Neural-network predictions for possibly hypothetical materials (not calculations)

Within ML-r²SCAN, Rh3AuV2 (Cmmm) is found to have an interband part of Im ε(ω) at a photon energy of 1 eV of 56.

Within ML-r²SCAN, Ti2Pd9In (P4/mmm) is found to have an interband part of Im ε(ω) at a photon energy of 1 eV of 34.5.

Within ML-r²SCAN, MnIr2Si (Cmcm) is found to have an interband part of Im ε(ω) at a photon energy of 1 eV of 22.9.

Within ML-r²SCAN+rVV10, Ca4Sb3 (I-43d) is found to have an interband part of Im ε(ω) at a photon energy of 1 eV of 7.4.

Within ML-r²SCAN, InFeHo (P-62m) is found to have an interband part of Im ε(ω) at a photon energy of 1 eV of 34.6.

Within ML-r²SCAN, Au6IrGa10Mg21Ra (Pm) is found to have an interband part of Im ε(ω) at a photon energy of 1 eV of 52.7.

Within ML-r²SCAN+U, Ni2Eu2CaO6 (C2/c) is found to have an interband part of Im ε(ω) at a photon energy of 1 eV of 2.19.

PdCoHf (I4mm) was studied in ML-r²SCAN, where its interband part of Im ε(ω) at a photon energy of 1 eV equals 24.5.

Within ML-r²SCAN, Pt3AlCeO5 (P-3m1) is found to have an interband part of Im ε(ω) at a photon energy of 1 eV of 9.1.

CuCr4GeTe8 (F-43m) was studied in ML-r²SCAN, where its interband part of Im ε(ω) at a photon energy of 1 eV equals 8.4.

FeZrZn2Ga (Amm2) was studied in ML-r²SCAN, where its interband part of Im ε(ω) at a photon energy of 1 eV equals 38.2.

CuSc2La2 (I4/m) was studied in ML-r²SCAN, where its interband part of Im ε(ω) at a photon energy of 1 eV equals 42.1.

Within ML-r²SCAN, Sn3Y4 (I-43d) is found to have an interband part of Im ε(ω) at a photon energy of 1 eV of 29.1.

Ru9CoCrVTi2 (Cmmm) was studied in ML-r²SCAN, where its interband part of Im ε(ω) at a photon energy of 1 eV equals 65.

Within ML-r²SCAN, Ac2AlPt (Fm-3m) is found to have an interband part of Im ε(ω) at a photon energy of 1 eV of 30.8.

Within ML-r²SCAN, In3NiLa8 (P6_3mc) is found to have an interband part of Im ε(ω) at a photon energy of 1 eV of 43.1.